Machine-learning estimates, not calculations

Y on Hf moving with a neighbouring V_Hf, q = -5 in HfO2 in Pca21 (polar orthorhombic) was studied in ML-estimated r2SCAN, where its energy barrier for diffusion (excluding formation) equals 2.87 eV. Interstitial Cu in charge state +2 in SnO in P4/nmm (tetragonal) was studied in ML-estimated HSE06, where its long-range migration barrier equals 0.6 eV. Within surrogate r2SCAN, vacancy-assisted Sr on Y sites (with V_Y) in charge state -4 in Y2O3 in Ia-3 (bixbyite) is found to have a long-range migration barrier of 2.7 eV. The interstitial Bi atom in the 0 charge state in bulk hexagonal BN was studied in estimated r2SCAN, where its activation energy for migration equals 0.22 eV. Within ML-estimated r2SCAN, vacancy-mediated Na_Si (V_Si partner) in the +1 charge state in 3C-SiC is found to have a diffusion barrier of 5.41 eV. The +1 state of O-site Br with an adjacent O vacancy in MgO (rock-salt) was studied in ML-estimated r2SCAN, where its long-range migration barrier equals 4.53 eV. Within ML-estimated r2SCAN, interstitial Fe atoms in charge state +1 in monoclinic ZrO2 is found to have a migration barrier of 2.67 eV. Nitrogen migration by the interstitial mechanism in GeO2 in P3121 (α-quartz, charge 0) was studied in ML-estimated HSE06, where its migration enthalpy equals 1.43 eV.